Estimates for ideal, clean interfaces

| crystal | functional | remark | work of separation [J/m²] |
|---|---|---|---|
| cubic Ta3Al2C(110)/cubic Ni3Ge(110) interface | surrogate r2SCAN+rVV10 | - | 5.38 |
| P-3m1 Ta2C(01-11) on I4/m Hf5Te4(110) | surrogate r2SCAN+rVV10 | - | 1.96 |
| rhombohedral B13C2(01-12)/marcasite-type NiSb2(010) interface | surrogate r2SCAN+rVV10 | - | 2.45 |
| tetragonal FeNi(101)/cubic CaO(100) interface | surrogate r2SCAN+rVV10 | this method failed a lab check: work of separation | 1.14 |
| hexagonal Zr(0001)/cubic NaCl(110) interface | surrogate r2SCAN+rVV10 | this method failed a lab check: work of separation | 0.76 |
| trigonal Li2CeP2(0001)/rhombohedral LaAlO3(0001) interface | surrogate r2SCAN+rVV10 | - | 0.86 |
| B2 ErMg(100)/defect chalcopyrite ZnAl2Se4(001) interface | surrogate r2SCAN+rVV10 | this method failed a lab check: work of separation | 2.49 |
| Pm-3m TmTl(110) on P2/c ScTaO4(110) | surrogate r2SCAN+rVV10 | this method failed a lab check: work of separation | 1.8 |
| cubic PdCu3(110)/cubic ZnS(100) interface | surrogate r2SCAN+rVV10 | this method failed a lab check: work of separation | 1.79 |
| orthorhombic FeAl6(001)/hexagonal Zr5Al3C(10-10) interface | surrogate r2SCAN+rVV10 | - | 3.06 |
| fcc Au(110)/tetragonal Zr2Ni(110) interface | surrogate r2SCAN+rVV10 | - | 3.89 |
| cubic TiRu(110)/tetragonal Ba2OTe(001) interface | surrogate r2SCAN+rVV10 | this method failed a lab check: work of separation | 1 |
| C2/m CoGe(110) on Pbcn W2C(101) | surrogate r2SCAN+rVV10 | - | 4.07 |
| cubic Tl2PtCl6(100)/fergusonite GdNbO4(110) interface | surrogate r2SCAN+rVV10 | - | 0.41 |
| hexagonal Nb2AlC(0001)/tetragonal NbAs(101) interface | surrogate r2SCAN+rVV10 | - | 4.16 |
| P4/nmm InBi(102) on Fm-3m Al(100) | surrogate r2SCAN+rVV10 | - | 0.8 |
| R-3m MoB2(10-11) on Pm-3n V3Sn(100) | surrogate r2SCAN+rVV10 | - | 4.47 |
| Im-3m W(110) on Cmcm Zr3AlN(021) | surrogate r2SCAN+rVV10 | - | 4.88 |
| hexagonal BaAg5(10-10)/tetragonal K2UO4(001) interface | surrogate r2SCAN+rVV10 | this method failed a lab check: work of separation | 0.51 |
| P21/m TaSe3(001) on F-43m BeSe(110) | surrogate r2SCAN+rVV10 | this method failed a lab check: work of separation | 0.35 |
| Cr(110) on BiOCl(001) (matlockite structure) | surrogate r2SCAN+rVV10 | this method failed a lab check: a work of adhesion's change between two substrates | 1.22 |
| B27-TiB(001)/cubic Ta3Al2C(100) interface | surrogate r2SCAN+rVV10 | - | 4.61 |
| Fm-3m LuS(100) on Im-3m K(100) | surrogate r2SCAN+rVV10 | - | 0.3 |
| Pm-3n V3Sb(110) on P63/mmc Ti(0001) | surrogate r2SCAN+rVV10 | - | 4.91 |